Approximate values from a learned model for real and hypothetical materials (not calculations)

Calculations on OsMg₂Li₃O₆(1 0 0) surface [C2/m] with ML-r2SCAN meta-GGA yield an IP of 4.16 eV.
Calculations on rhombohedral Bi₂Te₃(0001)/palmierite-type Ba₃V₂O₈(0001) with ML-r2SCAN+rVV10 with HSE06 band edges yield a hole barrier from the film into the substrate of 0.55 eV.
With ML-r2SCAN meta-GGA, we obtain for In₄Sb₂O₉ [Pbam] a compression modulus of 91 GPa.
Calculations on Hf₂ErNaO₆ [Pmn2₁] with ML-r2SCAN+rVV10 yield a compression modulus of 180 GPa.
Calculations on AlHg₂AgTe₄(1 2 0) surface [Pmn2₁] with ML-r2SCAN+rVV10 yield an IP of 5.30 eV.
Calculations on the amorphous Al₂O₃/Ni₃Hf interface, with 2 O/nm² at the interface with ML-r2SCAN meta-GGA (remark: a learned potential made the glass; this method failed a lab check) yield an effective work function (EWF) of 4.24 eV.
Calculations on the (02-21) surface of ScSbO3 [R-3] with ML-r2SCAN+rVV10 yield an IP of 5.67 eV.
With ML-r2SCAN with HSE06 band edges, we obtain for the HfNi₂Ga/InGaAs₂(110) interface (remark: this method failed a lab check) an n-type SBH of -0.20 eV.
With ML-r2SCAN meta-GGA, we obtain for Sn₄ThHfO₁₂ [P1] a G of 85 GPa.
Calculations on TaTe₂Cl₂ in bilayer form with ML-r2SCAN+rVV10 (remark: this method failed a lab check) yield a work of separation W_sep of 0.250 J m-2.
With ML-r2SCAN meta-GGA, we obtain for In₀.₅₁Zn₀.₃Mg₀.₁₉O₁.₂₅ glass (remark: a learned potential made the glass) a dielectric constant κ (static) of 14.1.
With ML-r2SCAN+rVV10, we obtain for Ni₃(SO₄)₄·14H₂O [P1̄] a predicted Eg of 3.30 eV.
Calculations on non-crystalline Co₀.₄₁Ni₀.₂₁Hf₀.₁₆B₀.₂₂ with ML-r2SCAN meta-GGA (remark: a learned potential made the glass) yield an energy of formation from the elements of -0.18 eV per atom.
Calculations on Zn and Ag on each other's sites in AgZn [Pm-3m] (charge: 0) with ML-r2SCAN meta-GGA yield a ΔE for site exchange of a nearby atom pair of 0.31 eV.
With ML-r2SCAN meta-GGA, we obtain for crystalline Ru on amorphous HfSiO4 with 7 O/nm² between them (remark: a learned potential made the glass) an unrelaxed work of adhesion of 0.75 J m-2.
With ML-r2SCAN+rVV10, we obtain for amorphous As37Sn33Ga19Au11 oxide (remark: a learned potential made the glass) a tensile modulus of 78 GPa.